Neural-network predictions for real and hypothetical materials (not calculations):

Calculations on ScRu on β-Ga2O3(001) with ML-r²SCAN with HSE06 band edges (remark: this method failed a lab check) yield an Ec − EF at the interface of -0.15 eV.
Calculations on a Re/Si(001) Schottky junction, with interfacial Ag with ML-r²SCAN with HSE06 band edges (remark: this method failed a lab check) yield an Ec − EF at the interface of 0.53 eV.
With ML-r²SCAN with HSE06 band edges, we obtain for TiB on BAs(001) (remark: this method failed a lab check) an Ec − EF at the interface of 1.08 eV.
Calculations on a Hf2Cu/6H-SiC(0001) Schottky junction with ML-r²SCAN with HSE06 band edges (remark: this method failed a lab check) yield an Ec − EF at the interface of 0.92 eV.